ML estimates for possibly hypothetical materials.

compound; symmetry; system; method; remark; result
amorphous Si71Ti29 oxynitride with 19% N; -; -; ML-r2SCAN; a learned potential made the glass; static dielectric constant 7.7
Sc3Ni/amorphous SiO2 interface; -; -; ML-r2SCAN; a learned potential made the glass; unrelaxed work of separation 3.45 J/m²
BaTi4O9; Pmmn, orthorhombic; Al at the Ti position; ML-r2SCAN with HSE06 band edges; further charges may be stable; (0/−) level relative to the valence band maximum 1.18 eV
FeAgMg2; R-3m, rhombohedral; -; ML-r2SCAN; -; bare plasma frequency ω_pl 4.24 eV
SeCuSn2B12; P-1, triclinic; -; ML-r2SCAN; -; compression modulus 130 GPa
As-doped Ti at 600 K; -; -; ML-r2SCAN; -; intergranular segregation free energy -0.46 eV
Y5Si3(001); I4/mcm, tetragonal; -; ML-RPBE; -; chlorine adsorption energy calculated with the RPBE functional -2.89 eV
MnFeSi; Pnma, orthorhombic; Fe(i) diffusion, path: the easiest; ML-r2SCAN on a learned potential's paths; -; migration energy ΔE_m 0.78 eV
Ca2Fe2Ga2N; C2/m, monoclinic; neutral N monovacancy, N-rich conditions; ML-r2SCAN; -; defect formation energy 2.91 eV
SrLa4ZrAl4Ga2; F-43m, cubic; -; ML-r2SCAN; -; bare plasma frequency ω_pl 2.15 eV
ErPO4; I41/amd; Cl on O's site; ML-HSE06; "further charges may be stable; 4f levels left out"; (+/0) level relative to the valence band maximum 4.91 eV
Te52Sb28In20 glass; -; -; an ML model of a learned potential; -; specific mass 5.89 g/cc
MgS1−xSex (x = 0.4375)–In0.625Al0.375As0.6875Sb0.3125 heterointerface, pseudomorphic on In0.25Al0.75Sb(001); -; -; ML-HSE06 with spin–orbit coupling; this method failed a lab check; valence-band edge of MgS0.5625Se0.4375 above that of In0.625Al0.375As0.6875Sb0.3125 -1.87 eV
CrSi on top of ZnSe(110); -; -; ML-r2SCAN; -; energy per unit interface area 1.90 J/m²
Tl5Gd3O12; P-3m1, trigonal; -; ML-r2SCAN; -; compression modulus 131 GPa
KHgP; P63/mmc; (10-10) surface; ML-r2SCAN; -; surface formation energy 0.39 J/m²
H2SiCO; Cmc2_1, orthorhombic; -; ML-r2SCAN and r2SCAN+rVV10; -; high-frequency dielectric constant 2.87
amorphous Sc54Mg18Nb15Al13 oxide; -; -; ML-r2SCAN with HSE06's shift; "a learned potential made the glass; this method failed a lab check"; predicted band gap energy by the Tauc method 4.70 eV
In0.6875Ga0.3125As0.8125P0.1875–Hg0.0625Cd0.3125Mg0.625S heterointerface, pseudomorphic on GaP(001); -; -; ML-HSE06 with spin–orbit coupling; this method failed a lab check; valence-band edge of In0.6875Ga0.3125As0.8125P0.1875 above that of Hg0.0625Cd0.3125Mg0.625S 2.05 eV
Pb3Sn/amorphous HfO2 interface; -; -; ML-r2SCAN; "a learned potential made the glass; this method failed a lab check"; effective work function of the metal on the dielectric 4.17 eV
monolayer Bi2Se3 on Cu(111); -; -; ML-r2SCAN+rVV10; -; unrelaxed work of separation W_sep 1.09 J/m²
ScPd6Zn6(11-20); P6/mmm, hexagonal; -; ML-r2SCAN; -; work function φ 4.32 eV
amorphous W75Hf25 oxynitride with 37% N; -; -; ML-r2SCAN+rVV10; a learned potential made the glass; energy of formation from the elements -1.91 eV/atom
FrCs2K6Ag9As6; P-1, triclinic; Ag antisite on the As site, under the most favorable growth conditions for the defect; ML-r2SCAN+rVV10 with HSE06 band edges; further charges may be stable; ΔH_f (E_F = E_VBM + E_g/2) 0.91 eV
GaP/amorphous Al0.5Si0.5O1.07N0.46 interface; -; -; ML-r2SCAN with hybrid band edges; "a learned potential made the glass; this method failed a lab check"; conduction-edge offset (Al0.5Si0.5O1.07N0.46 relative to GaP) 2.28 eV
Sr2HfReO6; Fm-3m; -; ML-r2SCAN+U; -; G 95 GPa
MnCo3Al4; I4/mmm, tetragonal; neutral Co monovacancy, Co-rich conditions; ML-r2SCAN; -; defect formation energy 1.07 eV
BeBON; R3m, rhombohedral; -; ML-r2SCAN, without spin-orbit coupling, over all directions; -; average electron effective mass 0.48 mₑ
Fm-3m RbI(100) on I-42m Cu2CdSnTe4(101); -; -; ML-r2SCAN+rVV10 with HSE06 band edges; -; valence-band edge of RbI above that of Cu2CdSnTe4 -1.79 eV
trigonal GaPO4(10-12) with a cubic BN(110) overlayer; -; -; ML-r2SCAN+rVV10; this method failed a lab check; work of separation W_sep 1.32 J/m²
amorphous Mo41Ta33Hf26 oxide; -; -; ML-r2SCAN+rVV10; a learned potential made the glass; energy of formation from the elements -2.87 eV/atom
V4GeC2(100); Cmcm, orthorhombic; -; ML-RPBE; -; hydrogen adsorption energy calculated with the RPBE functional -0.86 eV